Estimates for ideal, clean interfaces

{"formula": "CaCd2Sb2(01-11) [P-3m1]/Sr3P4(010) [Fdd2]", "xc": "surrogate r2SCAN+rVV10", "ideal work of separation (W_sep) [J/m2]": 0.51}
{"formula": "P63/mmc Zr(0001) on F-43m AlSb(111)B", "xc": "surrogate r2SCAN+rVV10", "remark": "this method failed a lab check: work of separation", "ideal work of separation (W_sep) [J/m2]": 2.91}
{"formula": "titanium trialuminide (112) [I4/mmm]/hafnium triselenide (001) [P21/m]", "xc": "surrogate r2SCAN+rVV10", "remark": "this method failed a lab check: work of separation", "ideal work of separation (W_sep) [J/m2]": 1.08}
{"formula": "cadmium selenide (11-20) [P63mc]/neodymium oxide (01-11) [P-3m1]", "xc": "surrogate r2SCAN+rVV10", "ideal work of separation (W_sep) [J/m2]": 0.55}
{"formula": "Ru5Si3(110) [Pbam]/silicon nitride (10-10) [P63/m]", "xc": "surrogate r2SCAN+rVV10", "remark": "this method failed a lab check: work of separation", "ideal work of separation (W_sep) [J/m2]": 2.82}
{"formula": "Co2AlSi2(01-11) [P-3m1]/beryllium telluride (110) [F-43m]", "xc": "surrogate r2SCAN+rVV10", "remark": "this method failed a lab check: work of separation", "ideal work of separation (W_sep) [J/m2]": 0.91}
{"formula": "Pt6Si5(001) [P21/m]/PrMg2(110) [Fd-3m]", "xc": "surrogate r2SCAN+rVV10", "ideal work of separation (W_sep) [J/m2]": 3.31}
{"formula": "tantalum diboride (10-11) [P6/mmm]/yttrium chromite (100) [Pnma]", "xc": "surrogate r2SCAN+rVV10", "remark": "this method failed a lab check: work of separation", "ideal work of separation (W_sep) [J/m2]": 1.74}
{"formula": "Rh(001) on Nb2C(01−12) (anti-CdI2 structure)", "xc": "surrogate r2SCAN+rVV10", "remark": "this method has passed no lab check, and failed one on pairs that react", "separation work [J/m2]": 4.66}
{"formula": "rubidium iodide (100) [Fm-3m]/barium fluoride (111) [Fm-3m]", "xc": "surrogate r2SCAN+rVV10", "ideal work of separation (W_sep) [J/m2]": 0.21}
{"formula": "lithium(110) [Im-3m]/Ru2Si(100) [Pnma]", "xc": "surrogate r2SCAN+rVV10", "ideal work of separation (W_sep) [J/m2]": 2.84}
{"formula": "Ti3AlN(110) [Pm-3m]/cobalt(0001) [P63/mmc]", "xc": "surrogate r2SCAN+rVV10", "ideal work of separation (W_sep) [J/m2]": 4.36}
{"formula": "trinickel diselenide (01-12) [R32]/Ba2ZnN2(110) [I4/mmm]", "xc": "surrogate r2SCAN+rVV10", "remark": "this method failed a lab check: work of separation", "ideal work of separation (W_sep) [J/m2]": 0.67}
{"formula": "LuRh2(111) [Fd-3m]/nickel antimonide (0001) [P63/mmc]", "xc": "surrogate r2SCAN+rVV10", "ideal work of separation (W_sep) [J/m2]": 3.46}
{"formula": "gallium(010) in contact with B-terminated rhenium diboride (0001)", "xc": "surrogate r2SCAN+rVV10", "remark": "this method has passed no lab check, and failed one on pairs that react", "separation work [J/m2]": 1.67}
{"formula": "vanadium(100) [Im-3m]/scandium monoselenide (100) [Fm-3m]", "xc": "surrogate r2SCAN+rVV10", "ideal work of separation (W_sep) [J/m2]": 1.87}
{"formula": "hafnium dodecaboride (100) [Fm-3m]/calcium pyrotantalate (100) [Fd-3m]", "xc": "surrogate r2SCAN+rVV10", "remark": "this method failed a lab check: work of separation", "ideal work of separation (W_sep) [J/m2]": 1.31}
{"formula": "P-6m2 TaN(10-11) on Fd-3m HfMo2(100)", "xc": "surrogate r2SCAN+rVV10", "ideal work of separation (W_sep) [J/m2]": 4.52}
{"formula": "I4/mcm W5Si3(101) on I4/mcm Mo2B(211)", "xc": "surrogate r2SCAN+rVV10", "ideal work of separation (W_sep) [J/m2]": 4.85}
{"formula": "cobalt(0001) [P63/mmc]/trichromium silicide (100) [Pm-3n]", "xc": "surrogate r2SCAN+rVV10", "ideal work of separation (W_sep) [J/m2]": 4.78}
{"formula": "CuAu(101) on LaGaO3(120) (orthorhombic perovskite structure)", "xc": "surrogate r2SCAN+rVV10", "remark": "this method failed a lab check: a work of adhesion's change between two substrates", "separation work [J/m2]": 0.94}
{"formula": "tungsten ditelluride (001) [Pmn21]/hafnium(10-11) [P63/mmc]", "xc": "surrogate r2SCAN+rVV10", "ideal work of separation (W_sep) [J/m2]": 1.67}
{"formula": "lanthanum bismuthide (100) [Fm-3m]/titanium(0001) [P63/mmc]", "xc": "surrogate r2SCAN+rVV10", "ideal work of separation (W_sep) [J/m2]": 2.07}
{"formula": "niobium ditelluride (20-1) [C2/m]/RbPrSe2(10-14) [R-3m]", "xc": "surrogate r2SCAN+rVV10", "remark": "this method failed a lab check: work of separation", "ideal work of separation (W_sep) [J/m2]": 0.39}